These calculated values have been blurred a little, so none is exact

1. zircon-type O$_4$SiZr (space group I4$_1$/amd, no. 141), Vac$_{\mathrm{O}}$-mediated Cl$_{\mathrm{O}}$ diffusion, charge state +1: approximate r2SCAN (remark: At the highest saddle the closed shell isn't the lowest electronic state) migration barrier (in all three dimensions) 4.3 eV
2. wurtzite OZn, complex formed by a copper-on-zinc substitution and a silicon-on-zinc substitution: approximate HSE06 binding energy (positive if they attract) (Cu_Zn(0) + Si_Zn(+2) → Cu_Zn–Si_Zn(+2)) 0.27 eV
3. diamond cubic Si (space group Fd-3m, no. 227), complex formed by boron on a lattice site and a silicon self-interstitial: approximate HSE06 binding energy (positive if they attract) (B_Si(-1) + Si_i(+2) → B_Si–Si_i(+1)) 0.8 eV
4. monoclinic HfO$_2$, sulfur-on-oxygen substitution: approximate HSE06 transition level above valence band (0/-1) 5.35 eV